# Values estimated by a neural network for known or invented materials (not simulated directly)

PdCu/InGaAs<sub>2</sub>(110) interface | ML-r2SCAN with HSE06 band edges (remark: this method failed a lab check) | electron injection barrier -0.01 eV